| Crystal | Method | Remark | Unrelaxed interfacial separation energy per unit area [J m⁻²] |
|---|---|---|---|
| crystalline IrNb on amorphous SiO2 | ML-r²SCAN | a learned potential made the glass | 2.35 |
| crystalline MoW in contact with a-HfO2 | ML-r²SCAN | a learned potential made the glass | 2.62 |
| crystalline Zn on amorphous Al2O3 with 4.5 O/nm² between them | ML-r²SCAN | a learned potential made the glass | 2.52 |
| Sb3Ir in contact with a-Al2O3, with 4.5 interfacial O atoms per nm² | ML-r²SCAN | a learned potential made the glass | 1.63 |
| Au3W in contact with a-SiO2 | ML-r²SCAN | a learned potential made the glass | 0.11 |
| crystalline Mo3TiN4 on amorphous ZrO2 | ML-r²SCAN | a learned potential made the glass | 2.19 |
| TaSi3 in contact with a-HfO2 | ML-r²SCAN | a learned potential made the glass | 1.76 |
| Ru3Zr in contact with a-HfO2 | ML-r²SCAN | a learned potential made the glass | 2.96 |
| W3Au in contact with a-ZrO2 | ML-r²SCAN | a learned potential made the glass | 2.00 |
| Sn3Pt in contact with a-SiO2 | ML-r²SCAN | a learned potential made the glass | 0.04 |
| largely disordered La in contact with a-ZrO2 | ML-r²SCAN | a learned potential made the glass | 4.24 |
| BiHf in contact with a-ZrO2 | ML-r²SCAN | a learned potential made the glass | 1.83 |
| crystalline Nb3Pd on amorphous Al2O3 | ML-r²SCAN | a learned potential made the glass | 2.85 |
| In3Pt in contact with a-SiO2 | ML-r²SCAN | a learned potential made the glass | 0.07 |
| AlCr in contact with a-HfO2, with 7 interfacial O atoms per nm² | ML-r²SCAN | a learned potential made the glass | 3.03 |
| CaBe on amorphous ZrO2 with 7 O/nm² between them | ML-r²SCAN | a learned potential made the glass | 3.54 |